Rough figures, taken from calculations and perturbed at random

| compound | case | functional | (0/1-) thermodynamic transition level below the conduction band edge [eV] |
|---|---|---|---|
| m-HfO2 | complex formed by a vacancy on the oxygen sublattice and zirconium substituting for hafnium | approximate HSE06 | 0.64 |